Estimates, from a fitted model

# ML-estimated Debye temperature [K]; ML-estimated fusion temperature [K]; ML-estimated bulk modulus [GPa]; ML-estimated thermal conductivity k [W/(m K)]
Sc₃MnC₄, 710 2419 180 14.9
SrN₃, 310 934 44 2.61
MnH2 (P42/mnm), 530 1041 74 14.8
La0.6Nd0.4Ca0.97Sb2, 230 1808 52 8.7
Si₂SO₄F₂, 330 591 18 2.90
Sc₃Ge, 380 1905 73 4.10
Li₂Mg₃Br₈, 210 791 23 0.98
DyMgAl, 350 1299 62 3.93
LaPdGe₃, 280 1374 90 23.9
Bi3Ir3O2, 210 1401 160 10.6
La2GaCo9 (P6/mmm), 290 1426 110 9.7
RuPt3 (Pm-3n), 300 1835 280 48.1
YSi₂Ag, 400 1460 100 20.2
Zn₂.₈Cd₀.₂P₂, 330 1337 72 2.75
BaLaCoO₄, 360 1797 110 2.18
Sm3Ir, 160 1322 56 1.71
C₀.₁₅Ir₀.₈₅, 360 2271 350 37.3
ScCuSO, 380 1697 110 2.73
Hf₀.₉La₀.₁, 220 2104 90 12.5
YZrSe, 280 2072 90 10.8
Sr₇Zn₁₁H₁₈Ru₃, 360 1158 56 2.10
SmGa, 280 1530 63 9.3
SrGd₅CuSi₅Ge₂, 330 1723 77 4.71
Ge(WO4)2, 340 1356 66 3.66
La₃B₄Pd₄, 280 1516 120 11.6
ZrRh₀.₁₂Ir₀.₈₈Ge, 320 2127 190 6.0
GdO₃, 360 1661 120 2.70
MgTiCu₆Sn₂O₅, 320 1232 90 1.81
MnFe₀.₃₉Co₁.₆₁Ga, 360 1459 160 9.8
BaSn4, 180 889 38 9.4
Ti₃Si₇, 700 1740 150 49.5
Tl₀.₉In₀.₉Sn₀.₁Te₂, 140 948 20 0.397